Neural-network predictions

ML-r2SCAN+rVV10 with HSE06 band edges run on HfTe2(0001)/Ca2Ge(001) contact, coincidence cell 2 (remark: this method failed a lab check) finished: n-type Schottky barrier = 0.76 eV
ML-r2SCAN+rVV10 run on Rb2PtBr3F in Amm2 finished: E_f = -1.54 eV atom⁻¹
an ML model of a dielectric-dependent hybrid + SOC run on β-(Al0.375Ga0.625)2O3/β-Al0.25In0.5Ga1.25O3 heterostructure, pseudomorphic on β-Al0.75Ga1.25O3(010) (remark: this method failed a lab check) finished: valence-band edge of β-Al0.75Ga1.25O3 above that of β-Al0.25In0.5Ga1.25O3 = -0.19 eV
ML-r2SCAN run on LaCoSi (lanthanum cobalt silicide) in C2/m finished: electrical resistivity at 300 K = 81 μΩ-cm